Approximate values from a learned model for known or invented materials:

When CoIrSi (P4/nmm) is calculated with ML-DFT-r2SCAN, the bare plasma frequency ωpl is 3.44 eV. When a stack with a mixed oxide of samarium (50%) and vanadium (50%) between amorphous SiO2 and amorphous HfO2 is calculated with ML-DFT-r2SCAN (remark: a learned potential made the glass; this method failed a lab check; the HfO2 is largely crystalline), the ΔVth is -0.288 V. When Cmcm TaB(111) on Fd-3m Si(110) is calculated with ML-r2SCAN+rVV10 with HSE06 band edges (remark: this method failed a lab check), the n-SBH is 0.51 eV. When PtSi10C10 (C222_1) (temperature: 300) is calculated with ML-DFT-r2SCAN, the isotope-pure κph at T = 300 K, averaged over directions (BTE, r2SCAN) is 81 W/m-K. We ran an ML model of a dielectric-dependent hybrid+SOC on β-AlIn0.25Ga0.75O3/β-Al0.75In0.5Ga0.75O3 on β-Al0.25Ga1.75O3(−201) (remark: this method failed a lab check) and found that its conduction band lineup (second layer measured from the first layer) is -0.45 eV. We ran ML-DFT-r2SCAN on VTcPtN (I4/mmm) and found that its bulk modulus B0 is 295 GPa. When a stack with a mixed oxide of tellurium (75%) and rubidium (25%) between amorphous SiO2 and amorphous HfO2 is calculated with ML-DFT-r2SCAN (remark: a learned potential made the glass; this method failed a lab check; the HfO2 is largely crystalline), the ΔVth is -1.238 V. We ran ML-r2SCAN with HSE06 band edges on ZnO(0001) with a HfSi2 overlayer (remark: this method failed a lab check) and found that its n-SBH is -0.87 eV. When an orthorhombic VBiO4(1 1 0) slab is calculated with ML-r2SCAN+rVV10, the IP is 7.05 eV. When crystalline IrMo on amorphous Al2O3 is calculated with ML-DFT-r2SCAN (remark: a learned potential made the glass; this method failed a lab check), the EWF is 4.77 eV. We ran ML-r2SCAN, quasi-harmonic to first order on LiHgSbO5 (C2/m) and found that its r²SCAN orientation-averaged coefficient of linear thermal expansion at 300 K is 11.9 ppm/°C. We ran ML-r2SCAN+rVV10 with HSE06 band edges on a cubic HoTe(100) contact on cubic C(100) (remark: this method failed a lab check; 4f levels left out) and found that its n-SBH is 4.27 eV.